Estimates from a network trained on simulations for real and hypothetical materials (not first-principles results)

Formula, Symmetry, Method, Remark, Estimated electronic band gap [eV]
Lu15ReO16Se4S8, No. 25, ML-HSE06, -, 1.7
Ba8La15LuTe32, R-3m, ML-HSE06, -, 2.0
SrEr2S4, No. 62, ML-G0W0 with spin-orbit coupling, 4f levels left out, 3.3
CsHf3ThNiS9, No. 2, ML-HSE06, -, 1.8
AsN, R3m, ML-HSE06, -, 2.1
Rb3LaMo4O12, No. 6, ML-HSE06, -, 0.5
Ba3Pd2ScO9, No. 164, ML-HSE06, -, 0.0
Cs2UI2Cl4, No. 139, ML-HSE06, -, 3.1
Cs3NaDy4S8, Pnma, ML-HSE06, 4f levels left out, 3.0
P20H25NO4, No. 1, ML-HSE06, -, 3.7
Sr3AlHgAs5, P1, ML-DD-r2SCANH with spin-orbit coupling, -, 1.0
KCr(TeO3)2, No. 146, ML-HSE06, -, 3.9
Ni3S11, Cc, ML-HSE06, -, 1.3
TlBa6Lu2Ta3O18, No. 147, ML-HSE06, -, 4.4
GeC6Sb2H18Br4, No. 14, ML-HSE06, -, 3.5
SrNi5Sn3, No. 63, ML-HSE06, -, 0.0